ML estimates for known or invented materials

Within ML-r2SCAN+rVV10, non-crystalline Si–Al–B–O–N (19.6 at.% Si, 14.9 at.% Al, 4.7 at.% B, 45.7 at.% O and 15.2 at.% N) (remark: a learned potential made the glass) is found to have a Young modulus of 122 GPa.

Within ML-r2SCAN+rVV10, non-crystalline Zn11.7Sn10.5Al10.1Hf6.6O61.1 (remark: a learned potential made the glass) is found to have a Young modulus of 129 GPa.

non-crystalline C:H (75 at.% C and 25 at.% H, 2.714 g/cc) was studied in ML-r2SCAN+rVV10 (remark: a learned potential made the glass), where its Young modulus equals 522 GPa.

non-crystalline ZrSe (atomic ratio Zr:Se = 26:74) was studied in ML-r2SCAN+rVV10 (remark: a learned potential made the glass), where its Young modulus equals 30.6 GPa.

Within ML-r2SCAN+rVV10, non-crystalline Zn₀.₆₂In₀.₂₅W₀.₁₃Ox (remark: a learned potential made the glass) is found to have a Young modulus of 88 GPa.

non-crystalline Ti24Nb5.9Bi3O67.2 was studied in ML-r2SCAN+rVV10 (remark: a learned potential made the glass), where its Young modulus equals 107 GPa.

non-crystalline Si–Al–O–N (34.1 at.% Si, 8.5 at.% Al, 9.7 at.% O and 47.6 at.% N) was studied in ML-r2SCAN+rVV10 (remark: a learned potential made the glass), where its Young modulus equals 230 GPa.

Within ML-r2SCAN+rVV10, amorphous Al61B32Na7 oxide (remark: a learned potential made the glass) is found to have a Young modulus of 101 GPa.

Within ML-r2SCAN+rVV10, non-crystalline Zr14.4Hf9.6Y5.5Si4.8O65.8 (remark: a learned potential made the glass) is found to have a Young modulus of 127 GPa.

Within ML-r2SCAN+rVV10, non-crystalline YTeSeS (atomic ratio Y:Te:Se:S = 6:7:12:75) (remark: a learned potential made the glass) is found to have a Young modulus of 13.0 GPa.

Within ML-r2SCAN+rVV10, non-crystalline SiB0.122N0.098 (2.253 g/cc) (remark: a learned potential made the glass) is found to have a Young modulus of 117 GPa.

amorphous La51Nb30Ge19 oxide was studied in ML-r2SCAN+rVV10 (remark: a learned potential made the glass), where its Young modulus equals 77 GPa.